Surrogate-model predictions

With ML-estimated r2SCAN+rVV10, we obtain for a sodium bromide (110) [Fm-3m]/rhodium(III) sulfide (001) [Pbcn] junction an interfacial work of separation of 0.55 J m-2.
Calculations on P6/mmm HfB2(0001) on I4/mcm Pt3Ge(112) with ML-estimated r2SCAN+rVV10 yield an interfacial work of separation of 5.34 J m-2.
With ML-estimated r2SCAN+rVV10, we obtain for a Zr<sub>5</sub>Te<sub>6</sub>(11-20) [P-3m1]/Pt<sub>2</sub>Ge(10-10) [P-62m] junction an interfacial work of separation of 2.62 J m-2.
With ML-estimated r2SCAN+rVV10, we obtain for a HoHg(110) [Pm-3m]/4H silicon carbide (10-10) junction (remark: this method failed a lab check: work of separation) an interfacial work of separation of 2.99 J m-2.
With ML-estimated r2SCAN+rVV10, we obtain for a terbium monotelluride (100) [Fm-3m]/tantalum monoboride (111) [Cmcm] junction an interfacial work of separation of 1.87 J m-2.
With ML-estimated r2SCAN+rVV10, we obtain for a bismuth(0001) [R-3m]/Cs<sub>2</sub>P<sub>3</sub>(001) [Fmmm] junction (remark: this method failed a lab check: work of separation) an interfacial work of separation of 0.23 J m-2.
With ML-estimated r2SCAN+rVV10, we obtain for a tantalum carbide (100) [Fm-3m]/barium hexafluorosilicate (11-20) [R-3m] junction (remark: this method failed a lab check: work of separation) an interfacial work of separation of 0.53 J m-2.
Calculations on P4/mmm NbIr(100) on P63mc Ru7B3(10-10) with ML-estimated r2SCAN+rVV10 yield an interfacial work of separation of 5.56 J m-2.
Calculations on Pnma PdGe(101) on P63/mmc LaSeF(10-12) with ML-estimated r2SCAN+rVV10 (remark: this method failed a lab check: work of separation) yield an interfacial work of separation of 1.17 J m-2.
With ML-estimated r2SCAN+rVV10, we obtain for P6222 NbGe2(10-10) on P4/mmm FeNi(001) an interfacial work of separation of 3.24 J m-2.
With ML-estimated r2SCAN+rVV10, we obtain for an YRh<sub>2</sub>(110) [Fd-3m]/trinickel phosphide (100) [I-4] junction an interfacial work of separation of 3.57 J m-2.
Calculations on a zinc sulfide (111)A [F-43m]/gallium phosphide (111)A [F-43m] junction with ML-estimated r2SCAN+rVV10 yield an interfacial work of separation of 1.09 J m-2.
Calculations on a Co<sub>2</sub>MnSi(111) [Fm-3m]/cesium tellurium bromide (111) [Fm-3m] junction with ML-estimated r2SCAN+rVV10 (remark: this method failed a lab check: work of separation) yield an interfacial work of separation of 1.09 J m-2.
With ML-estimated r2SCAN+rVV10, we obtain for P63/mcm Ti5Si3(10-10) on Fm-3m ZrB12(110) an interfacial work of separation of 5.17 J m-2.
Calculations on R-3m Ti5Al2C3(0001) on P63/mmc Pt2B(0001) with ML-estimated r2SCAN+rVV10 yield an interfacial work of separation of 6.09 J m-2.
With ML-estimated r2SCAN+rVV10, we obtain for a Nb<sub>3</sub>Au(100) [Pm-3n]/TcP<sub>3</sub>(100) [Pnma] junction (remark: this method failed a lab check: work of separation) an interfacial work of separation of 3.65 J m-2.
Calculations on a copper(100) [Fm-3m]/scandium monogermanide (001) [Cmcm] junction with ML-estimated r2SCAN+rVV10 yield an interfacial work of separation of 2.47 J m-2.
Calculations on a LiPb(01-12) [R-3m]/HZO(101) [P-1] [baddeleyite (-101)] junction with ML-estimated r2SCAN+rVV10 (remark: this method failed a lab check: work of separation) yield an interfacial work of separation of 1.28 J m-2.
Calculations on ruthenium(0001) on B-terminated ditungsten boride (001) with ML-estimated r2SCAN+rVV10 (remark: this method has passed no lab check, and failed one on pairs that react) yield an interfacial work of separation of 4.98 J m-2.
Calculations on a CoPt(001) [P4/mmm]/silver hexafluorotantalate (001) [P4<sub>2</sub>/mcm] junction with ML-estimated r2SCAN+rVV10 (remark: this method failed a lab check: work of separation) yield an interfacial work of separation of 1.04 J m-2.
With ML-estimated r2SCAN+rVV10, we obtain for a tantalum disulfide (0001) [P6<sub>3</sub>/mmc]/titanium diboride (0001) [P6/mmm] junction an interfacial work of separation of 3.57 J m-2.
Calculations on P63/mmc AuSn(10-10) on Pca21 CoAsS(120) with ML-estimated r2SCAN+rVV10 (remark: this method failed a lab check: work of separation) yield an interfacial work of separation of 1.31 J m-2.
With ML-estimated r2SCAN+rVV10, we obtain for a manganese aluminum (001) [P4/mmm]/cobalt(II,III) oxide (100) [Fd-3m] junction (remark: this method failed a lab check: work of separation) an interfacial work of separation of 3.53 J m-2.
With ML-estimated r2SCAN+rVV10, we obtain for a zinc monoarsenide (010) [Pbca]/germanium(100) [Fd-3m] junction an interfacial work of separation of 1.24 J m-2.
With ML-estimated r2SCAN+rVV10, we obtain for an Ir<sub>3</sub>Ge<sub>7</sub>(100) [Im-3m]/cobalt monosilicide (100) [P2<sub>1</sub>3] junction an interfacial work of separation of 2.55 J m-2.
Calculations on Im-3m Ir3Ge7(100) on Fm-3m Ca(100) with ML-estimated r2SCAN+rVV10 yield an interfacial work of separation of 2.35 J m-2.
Calculations on Pm-3n Mo3Ge(111) on P4/mmm CuAu(001) with ML-estimated r2SCAN+rVV10 yield an interfacial work of separation of 4.02 J m-2.
With ML-estimated r2SCAN+rVV10, we obtain for a magnesium(10-11) [P6<sub>3</sub>/mmc]/zirconium trialuminide (001) [I4/mmm] junction an interfacial work of separation of 1.94 J m-2.
With ML-estimated r2SCAN+rVV10, we obtain for Fm-3m Rh(111) on R-3m SrCN2(01-12) (remark: this method failed a lab check: work of separation) an interfacial work of separation of 1.17 J m-2.
With ML-estimated r2SCAN+rVV10, we obtain for a palladium(100) [Fm-3m]/thallium indium disulfide (0001) [P6<sub>3</sub>/mmc] junction (remark: this method failed a lab check: work of separation) an interfacial work of separation of 1.13 J m-2.
Calculations on P63mc CdS(11-20) on P63mc MgTe(10-10) with ML-estimated r2SCAN+rVV10 yield an interfacial work of separation of 0.54 J m-2.
With ML-estimated r2SCAN+rVV10, we obtain for a Nb<sub>2</sub>Se(001) [C2/m]/magnesium aluminate (110) [Fd-3m] junction (remark: this method failed a lab check: work of separation) an interfacial work of separation of 0.82 J m-2.